Estimated by a model fitted to DFT

ML-estimated r2SCAN+rVV10 predicts that orthorhombic PtGeSe(100) deposited on orthorhombic Cs2P3(111) has an ideal work of separation (W_sep) of 0.55 J m-2.

ML-estimated r2SCAN+rVV10 gives a Bi(0001) coating on RuO2(100) (remark: this method has passed no lab check, and failed one on pairs that react) a separation work of 0.76 J m-2.